Within ML-r2SCAN+rVV10, Ba₂CuGa in R3m is found to have a universal anisotropy index A^U of 6.